Rough figures, taken from calculations and perturbed at random.

Our approximate HSE06 with spin–orbit coupling estimate of the hole barrier from the first layer into the second for the junction between AlP0.25Sb0.75 and InAs, pseudomorphic on InAs(001) is about 0.0 eV.
Within the approximate DFT-HSE06 approximation, the segregation energy (from the interior of Si0.75Ge0.25) for Sn substituting for Ge or Si at the Si/Si0.75Ge0.25(001) interface (1.66 x 10^14 cm^-2) (remark: the alloy is an ordered stand-in) takes the value about -0.08 eV.
Note on N on Si's site next to Pt on Si's site in diamond cubic Si (Fd-3m) (remark: N_Si–Pt_Si(-1) has rearranged away from the named sites): transition level above valence band (+1/-1) with approximate DFT-r2SCAN is 0.15 eV.
Approximate DFT-HSE06 | F on C's site next to Ge on Si's site in 4H-SiC (P63mc) | metastable transition level above valence band (+2/+1) | about 1.3 eV
The migration barrier (along [0 0 1]) obtained with approximate DFT-r2SCAN for Au diffusing interstitially in α-quartz GeO2 (+1 charge state) is 0.49 eV.
The metastable transition level above valence band (+3/+2) obtained with approximate DFT-HSE06 for the La-C pair (LaZr–CO) in ordered Hf0.5Zr0.5O2 (No. 7, ordered alloy phase) (remark: the host may rearrange around C_O–La_Zr(+3)) is 3.10 eV.
With the approximate DFT-r2SCAN functional, the segregation energy at the deepest site for Tc in the Mo matrix (T = 400 K) works out to -0.56 eV.
What does approximate DFT-r2SCAN give for the segregation energy at the deepest site of Au in Al at 750 K? -0.50 eV.
Checked the approximate r2SCAN+rVV10 with HSE06 band edges valence offset (film less substrate) for a rhombohedral CsICl2 (01-12)/rhombohedral AgScO2 (0001) stack and got -0.62 eV.
Note on GaS/ZrSSe bilayer: electron barrier from the lower sheet into the upper with approximate r2SCAN+rVV10 with HSE06 band edges is about 1.22 eV.
For the unrelaxed work of separation of crystalline NbVC2 on amorphous ZrO2 with 7 O/nm² between them (remark: a learned potential made the glass), approximate DFT-r2SCAN yields 3.3 J/m².
If you need the binding energy (positive if they attract) (Si_Al(+1) + O_i(+1) → Si_Al–O_i(+2)) for the O-Si pair (O_{i}–Si_{Al}) in α-Al2O3 (No. 167), approximate DFT-HSE06 gives -0.31 eV.
For reference, the approximate DFT-r2SCAN energy relative to the main interface site (in place of Ge, in the second atomic layer of Si0.75Ge0.25) for Pb substituting for Ge or Si at the Si/Si0.75Ge0.25(001) interface (1.66 x 10^14 cm^-2) (remark: the alloy is an ordered stand-in) is 0.1 eV.
